These calculated values have been blurred a little, so none is exact

wurtzite BeO, interstitial sulfur diffusion, charge state -2 | approximate r²SCAN | 3D migration barrier: 3.82 eV
monoclinic ZrO2 (space group P21/c), calcium atom occupying a zirconium lattice site next to a chlorine atom occupying an oxygen lattice site | approximate HSE (remark: the host may rearrange around Ca_Zr–Cl_O(+3); Ca_Zr–Cl_O(+3) may not be converged; the host may rearrange around Ca_Zr–Cl_O(+2); a lower state of Ca_Zr–Cl_O(+2) may be missing) | E(2+/3+) - E_VBM: 0.69 eV
beta-Si3N4, titanium atom occupying a silicon lattice site next to hydrogen in an interstitial position | approximate HSE | E_CBM - E(0/+): 3.16 eV
BN (space group P63/mmc), Sn migration by the interstitial mechanism, hexagonal, charge +2 | approximate r²SCAN | Em in the (0 0 1) plane: 0.13 eV
ferroelectric orthorhombic HfO2, aluminum atom occupying a hafnium lattice site next to an yttrium atom occupying a hafnium lattice site | approximate HSE | E_bind for (Al(Hf)-Y(Hf))′′ from Al(Hf)′ + Y(Hf)′ (energy cost of separating the pair): -0.19 eV
rutile TiO2, strontium–vacancy pair moving on the titanium sublattice, charge state -6 | approximate r²SCAN (remark: The guest and the vacancy have formal charges of one sign, so they may repel, and be kept together only by the definition) | 3D migration barrier: 1.55 eV
diamond cubic Si (space group Fd-3m), Au on Si's site next to interstitial Fe | approximate HSE | E_bind for (Au(Si)-Fe(i))′ from Au(Si)′ + Fe(i)^× (energy cost of separating the pair): 0.63 eV
monoclinic ordered Hf0.5Zr0.5O2 (space group Pc), carbon atom occupying an oxygen lattice site next to a scandium atom occupying a hafnium lattice site, long-range-ordered alloy | approximate HSE | E_bind for (C(O)-Sc(Hf))′′′ from C(O)′′ + Sc(Hf)′ (energy cost of separating the pair): -0.75 eV